cubic BN(100) on apatite Ca5P3O12F(10-11) by ML-r²SCAN+rVV10 with HSE06 band edges → valence-band edge of the film above that of the substrate 2.4 eV
I4mm Pb2ZrTiO6(110) [perovskite (100)] on F-43m BN(100) by ML-r²SCAN+rVV10 with HSE06 band edges → valence-band edge of the film above that of the substrate -1.3 eV
tetragonal MgF2(101) on rhombohedral IrF3(0001) by ML-r²SCAN+rVV10 with HSE06 band edges → valence-band edge of the film above that of the substrate -3.7 eV
orthorhombic PdS2(001) on orthorhombic BaSiN2(010) by ML-r²SCAN+rVV10 with HSE06 band edges → valence-band edge of the film above that of the substrate -0.3 eV
cubic La2O3(110) on cubic Si(100), lattice match 4 by ML-r²SCAN+rVV10 with HSE06 band edges → valence-band edge of the film above that of the substrate -3.1 eV
monoclinic Cu2GeS3(010) on rhombohedral Ba3As2O8(01-12), lattice match 2 by ML-r²SCAN+rVV10 with HSE06 band edges → valence-band edge of the film above that of the substrate 3.4 eV
Fm-3m NiO(100) on C2/m Ga2O3(100) by ML-r²SCAN+rVV10 with HSE06 band edges → valence-band edge of the film above that of the substrate 1.6 eV
Pnma Ca2Si(001) on I-42d MgGeAs2(110) by ML-r²SCAN+rVV10 with HSE06 band edges → valence-band edge of the film above that of the substrate 0.7 eV